Neither calculated nor measured, every value below is a machine-learned model's estimate of what the named method would find. Some random noise has been added.

Next is a single Ni interstitial placed at the nickel monosilicide (MnP type)-on-germanium (110) interface (remark: an idealized interface), where ML-predicted DFT (r2SCAN) puts the energy of segregation (dopant at the optimal interface site minus dopant in the semiconductor) at -1.35 eV.
For the complex formed by a Re substitutional on Mo and Ru at an interstitial site in molybdenite (molybdenum disulphide) (No. 194), the complex binding energy for neutral defects (positive if bound) at the ML-predicted hybrid DFT (HSE06) level of theory is 0.8 eV.
Using ML-predicted DFT (r2SCAN), we find that the dopant segregation energy for an extra Fe atom between lattice sites at the interface between ruthenium diboride and germanium (100) (remark: an idealized interface) is -2.59 eV.
Density functional theory with ML-predicted DFT (r2SCAN) puts the relaxed interfacial work of separation for an overlayer of titanium nitride (001) on platinum silicide (011) with a sheet density of 1.1e15 N atoms per cm² at the buried interface (remark: not checked against measurements) at 0.3 J/m².
